# Values estimated by a neural network for possibly hypothetical materials (not first-principles results)

ordered SrMg1.5Zn0.5Sn2 (P-4m2, no. 115)
functional: ML-DFT-r2SCAN
mean imaginary dielectric constant ε₂ due to interband transitions at wavelengths of 800 to 2500 nm: 9.6

Ag2Ru2Sb (P4/mbm, no. 127)
functional: ML-DFT-r2SCAN
mean imaginary dielectric constant ε₂ due to interband transitions at wavelengths of 800 to 2500 nm: 28.2